Learned estimates of DFT results for materials that may not exist (not simulated directly)

- hexagonal K₂F₂ in P-6m2, No. 187: ML-r²SCAN (remark: without LO-TO splitting) maximum zone-center phonon frequency (no LO-TO splitting) 213 cm⁻¹
- tetragonal Ca₂PaP₃ in P4₁22, No. 91: ML-r2SCAN+rVV10 (remark: without LO-TO splitting) maximum zone-center phonon frequency (no LO-TO splitting) 330 cm⁻¹